| Formula | Symmetry | Case | Theory | Remark | Result |
|---|---|---|---|---|---|
| Sb(0001) bonded to Al-terminated 211 MAX-type V<sub>2</sub>AlC(0001) | - | - | ML-r2SCAN+rVV10 | this method failed a lab check | work of separation 0.87 J/m² |
| ZnIn<sub>2</sub>Se<sub>4</sub> | I-42m, #121 | - | ML-HSE06 hybrid DFT | - | electronic permittivity 6.53 |
| Ca<sub>2</sub>P<sub>2</sub>S<sub>6</sub> | P2<sub>1</sub>/c, #14 | F<sub>S</sub> defect, growth conditions giving the lowest defect formation energy | ML-r2SCAN with HSE06 band edges | further charges may be stable | formation energy with Fermi level in mid gap 1.40 eV |
| BaInGa<sub>2</sub>Cu<sub>14</sub>Si | P-31m, #162 | - | ML-r2SCAN meta-GGA | - | formation energy -0.08 eV/atom |